Please note that all values here are machine-learned estimates of the indicated method's results, not actual calculations or measurements. Some random noise has been added.

Based on ML-estimated DFT-HSE06, the complex binding energy (> 0 is attractive) for neutral pair from neutral constituents for Al on Si's site next to Sb on Ge's site in zinc-blende SiGe (F-43m, an ordered alloy) is estimated at 1.6 eV.
The entry for a vanadium dopant on a Sn site next to a Si dopant on an O site in rutile SnO2 records the ML-estimated DFT-HSE06 binding energy (positive if they attract) (between neutral defects) as 1.29 eV.
The ML-estimated DFT-HSE06 value of the binding energy (neutral defects, > 0 is attractive) for a defect pair of a substitutional La dopant and Ni in an interstitial position in Si is about 2.1 eV.
Entry for a ruthenium interstitial defect paired with a titanium interstitial defect in sinoite (Si2N2O): ML-estimated DFT-HSE06 binding energy (positive if they attract) (between neutral defects) = 2.8 eV.
With exchange and correlation described by ML-estimated DFT-HSE06, the association energy for neutral pair from neutral constituents (energy released on pairing) for a B–Mo defect pair (B<sub>i</sub>–Mo<sub>Ge</sub>) in germanium is 2.49 eV.
With exchange and correlation described by ML-estimated r2SCAN+rVV10, the relaxed separation energy per unit area for a layer of Au (111) on a substrate of SrO (001) with a sheet density of 8.3e14 boron atoms per cm² sandwiched between them (remark: this method failed a lab check: a work of adhesion's change between two substrates) is 1.9 J m⁻².
ML-estimated r2SCAN+rVV10 | a film of Sr (111) on TaN-terminated Ta2N (-12-11) with an amount of sulfur equivalent to 0.71 ML at the interface (remark: this method has passed no lab check, and failed one on pairs that react) | relaxed separation work (lower of the values for leaving the impurity on the film or on the substrate) | 1.82 J m⁻²
At the ML-estimated r2SCAN+rVV10 level, the work of separation for W (110) bonded to Ta-terminated tungsten carbide-structured TaN (10-12) with zirconium impurities at 3.5e14 cm⁻² in between (remark: this method has passed no lab check, and failed one on pairs that react) is 4.7 J m⁻².
For a system consisting of the selenium-on-Ge substitution at the interface of Pt2Ge (Fe2P type) on Ge (001) (remark: an idealized interface), the ML-estimated DFT-r2SCAN energy of segregation (dopant at the optimal interface site minus dopant in the semiconductor) is -1.5 eV.
[ML-estimated DFT-HSE06] The complex binding energy (neutral pair from neutral constituents, energy released on pairing) for zinc substituting for silicon paired with tellurium substituting for oxygen (ZnSi–TeO) in alpha-quartz silicon dioxide is about 4.12 eV.
